Approximate values: calculated results with some random noise added.

Based on approximate DFT-HSE06, the migration barrier (in all three dimensions) for He migration by the interstitial mechanism in Sc2O3 (Ia-3, bixbyite, charge 0) is estimated at 0.75 eV.
At the approximate DFT-HSE06 level, the migration barrier (in all three dimensions) for migration of the tin interstitial in zinc-blende GaAs (F-43m, cubic, q = +2) is about 0.79 eV.
With the approximate DFT-r2SCAN functional, the migration barrier (in all three dimensions) for migration of the aluminum interstitial in rock-salt MgO (Fm-3m, cubic, q = +1) works out to about 1.6 eV.
The migration barrier (in all three dimensions) that approximate DFT-r2SCAN assigns to migration of the lanthanum interstitial in zinc-blende BN (F-43m, cubic, q = +3) (remark: In r2SCAN a form with the displaced host atom further from the guest, or the host further rearranged, lies up to 1.0 eV below the lowest compact form) is about 4.4 eV.
Using approximate DFT-r2SCAN, we find that the migration barrier (in all three dimensions) for gold-vacancy-assisted migration of gold-site platinum in fcc Au (Fm-3m, cubic) is 1.55 eV.
The approximate DFT-HSE06 number for the migration barrier (within the (0 0 1) plane) of Ru migration by the interstitial mechanism in AlN (P63mc, wurtzite, charge +1, unpaired electrons: 1) (remark: r2SCAN's barrier changed by +0.38 eV from the smaller supercell to the larger, so it may not be converged in the cell's size; The lowest form's or the saddle's largest moves, in the smaller cell and then in HSE06, add up to over 0.8 Å, so HSE06's value is less sure) is about 1.96 eV.
Within the approximate DFT-HSE06 approximation, the migration barrier (in all three dimensions) for oxygen-vacancy-assisted migration of oxygen-site fluorine in rhombohedral LiTaO3 (R3c, rhombohedral, q = +3) (remark: The guest and the vacancy have formal charges of one sign, so they may repel, and be kept together only by the definition) takes the value 0.57 eV.
For the migration barrier (in all three dimensions) of migration of the gallium interstitial in rhombohedral LaAlO3 (R-3c, rhombohedral, q = +1), approximate DFT-HSE06 yields 0.59 eV.
